Compound  Theory  Remark  Schottky barrier height for electrons [eV]
Nb5N6(0001) (P63/mcm)/InGaO3(0001) (P63/mmc) Schottky contact  ML-r2SCAN+rVV10 with HSE06 band edges  this method failed a lab check  -0.44
NbN(10-10) (P-6m2)/Sb2S3(100) (Pnma) Schottky contact  ML-r2SCAN+rVV10 with HSE06 band edges  this method failed a lab check  1.03
Pm-3m Ti3AlC(100) on Fm-3m NaF(100)  ML-r2SCAN+rVV10 with HSE06 band edges  this method failed a lab check  1.90
Cu(100) (Fm-3m)/ZnSiO3(110) (C2/c) Schottky contact  ML-r2SCAN+rVV10 with HSE06 band edges  this method failed a lab check  1.91
Hf5Te4(110) (I4/m)/CoAsS(010) (Pca21) Schottky contact  ML-r2SCAN+rVV10 with HSE06 band edges  this method failed a lab check  0.71
TbMg(110) (Pm-3m)/TbN(100) (Fm-3m) Schottky contact  ML-r2SCAN+rVV10 with HSE06 band edges  this method failed a lab check; 4f levels left out  -0.38
TbAs(100) (Fm-3m)/SnO(001) (P4/nmm) Schottky contact  ML-r2SCAN+rVV10 with HSE06 band edges  this method failed a lab check; 4f levels left out  -0.13
SiTe2(0001) (P-3m1)/CaF2(111) (Fm-3m) Schottky contact  ML-r2SCAN+rVV10 with HSE06 band edges  this method failed a lab check  4.80
NiAl(110) (Pm-3m)/Ag2SiO3(010) (P212121) Schottky contact  ML-r2SCAN+rVV10 with HSE06 band edges  this method failed a lab check  0.41
Ta(110) (Im-3m)/BaMg2P2(0001) (P-3m1) Schottky contact  ML-r2SCAN+rVV10 with HSE06 band edges  this method failed a lab check  0.02
LaCd(100) (Pm-3m)/Si(100) (Fd-3m) Schottky contact  ML-r2SCAN+rVV10 with HSE06 band edges  this method failed a lab check  0.40
HoRh(110) (Pm-3m)/Y3Al5O12(110) (Ia-3d) Schottky contact  ML-r2SCAN+rVV10 with HSE06 band edges  this method failed a lab check; 4f levels left out  1.66